Machine-learning estimates, not calculations

Within surrogate r2SCAN, the +3 state of interstitially diffusing Ru in monoclinic HfO2 is found to have a rate-limiting migration barrier of 3.47 eV.
The Cu_i defect directly beside an extra Cu atom between lattice sites in α-Al2O3 was studied in estimated HSE06 (remark: shallow levels aren't counted), where its +4/+3 thermodynamic level (from VBM) equals 2.1 eV.
The Mn_i defect adjacent to the Cu interstitial in silicon was studied in ML-predicted HSE06, where its neutral complex dissociation energy equals 0.87 eV.
Within surrogate r2SCAN, the +1 state of Cl_Si + V_Si complex in SiC (space group F-43m) (3C) is found to have an activation energy for migration of 5.35 eV.